Rough figures, taken from calculations and perturbed at random.

For Cl as an interstitial at the interface of Ge on Si0.25Ge0.75(001) (0.79×10¹⁴ per cm²) (remark: another sort of site lies lower; the alloy is an ordered stand-in), the approximate r2SCAN impurity energy at the interface relative to the Ge interior is about -0.20 eV.
For a system consisting of Te substituting for As or P at the In0.5Al0.5As/InP(001) interface (0.72×10¹⁴/cm²), the approximate r2SCAN bulk-to-interface segregation energy ΔE_seg (InP bulk reference) is about 0.01 eV.
The short answer is that the approximate r2SCAN bulk-to-interface segregation energy ΔE_seg (In0.5Ga0.5As bulk reference) for Ge substituting for Ga or In at the In0.5Ga0.5As/InP(001) interface (0.72×10¹⁴/cm²) is 0.1 eV.
The bulk-to-interface segregation energy ΔE_seg (GaP bulk reference) obtained with approximate r2SCAN for interstitial bromine at the interface of GaP grown on (001)-oriented silicon (1.69×10¹⁴/cm²) is -0.4 eV.
Entry for Zn substituting for Ge or Si at the Si0.75Ge0.25/Si(001) heterointerface (0.84×10¹⁴/cm²) (remark: the alloy is an ordered stand-in): approximate r2SCAN impurity energy at the interface relative to the Si interior = -0.2 eV.
Q: What is the approximate r2SCAN bulk-to-interface segregation energy ΔE_seg (Si0.5Ge0.5 bulk reference) for interstitial fluorine at the interface of Si0.5Ge0.5 grown on (001)-oriented silicon (1.69×10¹⁴/cm²) (remark: the alloy is an ordered stand-in)? A: about 0.01 eV.
Within the approximate r2SCAN approximation, the impurity energy at the interface relative to the Si interior for Na as an interstitial at the interface of Si on Si0.75Ge0.25(001) (0.83×10¹⁴ per cm²) (remark: the alloy is an ordered stand-in) takes the value -0.13 eV.
The predicted bulk-to-interface segregation energy ΔE_seg (InP bulk reference) for Ge substituting for Al or In at the In0.5Al0.5As/InP(001) interface (0.72×10¹⁴/cm²), using approximate r2SCAN, is about -0.06 eV.
If approximate r2SCAN is used for Li_i at the Ge/Si(111) heterointerface (1.95×10¹⁴/cm²), the resulting impurity energy at the interface relative to the Ge interior is -0.2 eV.
Within the approximate HSE06 approximation, the bulk-to-interface segregation energy ΔE_seg (GaAs bulk reference) for interstitial fluorine at the interface of GaAs grown on (001)-oriented germanium (1.55×10¹⁴/cm²) takes the value about -0.3 eV.
